- Pm-3n Nb3Sn(100) on Fm-3m LiCl(100): ML-r2SCAN+rVV10 (remark: this method failed a lab check) work of separation W_sep 0.58 J m-2
- IrO2 (110) (P42/mnm)/Sc2Si2O7 (110) (C2/m): ML-r2SCAN+rVV10 with HSE06 band edges (remark: this method failed a lab check) n-type Schottky barrier height 3.68 eV
- triclinic Co4Zn3Mg6HfNd15 (P1): ML-r2SCAN bulk elastic modulus 42.1 GPa
- In0.375Al0.0625Ga0.5625As/In0.4375Al0.1875Ga0.375As, coherently strained to (001)-oriented InP: ML-HSE06 + SOC (remark: this method failed a lab check) VBO (In0.375Al0.0625Ga0.5625As − In0.4375Al0.1875Ga0.375As) 0.10 eV
- orthorhombic PtSi2 (Pnnm), (110) face: ML-r2SCAN E_surf 1.14 J m-2
- NaTa0.25Nb0.75O3/PbZr0.75Ti0.25O3, coherently strained to (001)-oriented YGa0.25Lu0.75O3: an ML model of a dielectric-dependent hybrid + SOC (remark: this method failed a lab check) CBO (PbZr0.75Ti0.25O3 − NaTa0.25Nb0.75O3) 0.65 eV
- cubic Sc6Gd4Ge10O35 (Fd-3m): ML-r2SCAN+rVV10 electron effective mass m* 1.33 m₀
- orthorhombic Pt2RhCo (Cmmm), (010) face: ML-RPBE E_ad of H using RPBE -0.34 eV
- cubic Al12Co (Im-3), (532) face: an ML model of the study of adsorption in HSE06 (starting from r2SCAN's structures) N adsorption energy (HSE06) -1.36 eV
- U2Au2Sn (Immm): ML-r2SCAN estimated E_g 0.00 eV
- rhombohedral Sc6Ca2Sr3Ba3Na2N12 (R-3m): ML-HSE06 heat of formation -1.08 eV atom⁻¹
- Ba0.5Sr0.5Hf0.5Sn0.5O3/LaScO3 on Sr0.5Ca0.5ZrO3(001): an ML model of a dielectric-dependent hybrid + SOC (remark: this method failed a lab check) CBO (LaScO3 − Ba0.5Sr0.5Hf0.5Sn0.5O3) 0.02 eV
- amorphous TiO2-La2O3-HfO2 (molar ratio 79.6:7.5:12.9): ML-r2SCAN with HSE06's shift (remark: a learned potential made the glass; this method failed a lab check) estimated Tauc optical gap 4.16 eV
- InAs0.375P0.625/In0.75Al0.0625Ga0.1875As, coherently strained to (110)-oriented InAs: ML-HSE06 + SOC (remark: this method failed a lab check) CBO (In0.75Al0.0625Ga0.1875As − InAs0.375P0.625) -0.17 eV
- cubic Pd3Sb2Se2 (I213): ML-HSE06 estimated E_g 0.00 eV
- tetragonal Hf3Te (I-4), (110) face: ML-r2SCAN workfunction 3.47 eV
- spinel Ga2CoO4, (100) face, from the bulk band edges: ML-HSE06 ionization energy 6.56 eV
- orthorhombic LaGd5S4 (Immm), neutral sulfur-site vacancy (V_S), S-rich conditions: ML-r2SCAN energy of formation 4.94 eV
- P63mc KSnAs(10-10) on R-3m RbTmO2(10-14), fit 2: ML-r2SCAN+rVV10 with HSE06 band edges (remark: 4f levels left out) VBO (KSnAs − RbTmO2) 2.93 eV
- Y4Ni3Pd (Pmm2), (001) surface: ML-r2SCAN workfunction 2.83 eV
- monoclinic EuB2S4 (P21/c): ML-DD-r2SCANH with spin-orbit coupling estimated E_g 3.30 eV
- MoGe2 (101) (Pnma)/YN (100) (Fm-3m): ML-r2SCAN+rVV10 with HSE06 band edges (remark: this method failed a lab check) n-type Schottky barrier height -0.16 eV
- orthorhombic RhFe2AlKS6 (Imm2): ML-r2SCAN bulk elastic modulus 41.8 GPa
- GaY3N2 (P63/mmc), neutral N vacancy, N-rich: ML-r2SCAN energy of formation 4.48 eV